Machine-learning estimates, not calculations

With ML-estimated r2SCAN+rVV10, we obtain for the RuO2(101)/Ta2N(11-2-1) interface an ideal work of separation of 4.5 J m-2.
Calculations on Ni(111)/CaO(001) with ML-estimated r2SCAN+rVV10 (remark: this method failed a lab check: a work of adhesion's change between two substrates) yield an ideal work of separation of 1.07 J m-2.